crystal & symmetry & case & method & remark & result \\
\hline
Fe8As & R-3 & (22-43) surface & ML-r²SCAN & - & surface energy σ 2.08 J/m2 \\
WO3 & P-1 & Nb on W's site & ML-r²SCAN with HSE06 band edges & further charges may be stable & acceptor ionization energy (0/-) 0.84 eV \\
rhombohedral Ga$_4$CuPd$_2$ & R$\bar{3}$m & - & ML-r²SCAN & - & plasma energy ħω_p 7.38 eV \\
ZrTi2Cr3Ag3S12 & P21/c & - & ML-r²SCAN+rVV10 & - & mean κ$_{lat}$ at room temperature with no phonon–isotope scattering (r2SCAN phonon BTE) 1.12 W/m·K \\